ML estimates for known or invented materials (not first-principles results):

At the ML-r²SCAN+rVV10 with HSE06 band edges level, spinel-type zinc aluminate (001) covered by CuAu(101) shows an electron barrier of 2.82 eV.
According to ML-r²SCAN+rVV10 with HSE06 band edges, scheelite-type hafnium germanate (001) covered by rhodium(001) has an electron barrier of 2.39 eV.
At the ML-r²SCAN+rVV10 with HSE06 band edges level, rutile-type tin dioxide (110) covered by lanthanum(111) shows an electron barrier of -0.58 eV.
According to ML-r²SCAN+rVV10 with HSE06 band edges, B-type pentoxide-type tantalum pentoxide (110) covered by iridium(001) has an electron barrier of 2.11 eV.
At the ML-r²SCAN+rVV10 with HSE06 band edges level, scheelite-type lead tungstate (101) covered by titanium(0001) shows an electron barrier of 1.21 eV.
At the ML-r²SCAN+rVV10 with HSE06 band edges level, matlockite-type bismuth oxychloride (001) covered by lead(111) shows an electron barrier of -0.15 eV.
At the ML-r²SCAN+rVV10 with HSE06 band edges level, Ag(001) on SiO2(111) (α-cristobalite structure) shows an electron barrier of 4.58 eV.
According to ML-r²SCAN+rVV10 with HSE06 band edges, Mg-terminated cubic perovskite-type potassium magnesium fluoride (001) covered by iridium(111) has an electron barrier of 5.43 eV.